ML-r2SCAN predicts that YCaF5 (P2_1/c) has a mean κ_lat at 300 K with no phonon–isotope scattering (r2SCAN phonon BTE) of 2.27 W m-1 K-1.
ML-r²SCAN+rVV10 gives Al3Ag3Se2SO3 (Pmm2) a hole effective mass m_h* of 0.75 mₑ.
ML-r2SCAN predicts that Pa3Al6In6Si (R-3c) has a plasma frequency of 3.00 eV.
ML-r²SCAN+U gives the Cr5Ca2Sr3O20 (010) surface (Cmcm) an E_surf of 0.38 J m⁻².
ML-r²SCAN+rVV10 gives the Ba2H4O (100) surface (P2_1/m) an E_vac − E_VBM of 4.62 eV.
ML-r2SCAN gives amorphous Co42Ni30Si11P17 (remark: a learned potential made the glass) a density of 7.74 g/cc.
ML-r2SCAN gives ordered Bi2Te2.5S0.5 (R-3m) a G of 14.8 GPa.
ML-r2SCAN gives the AuCoZr2 (122) surface (Amm2) an E_surf of 1.68 J m⁻².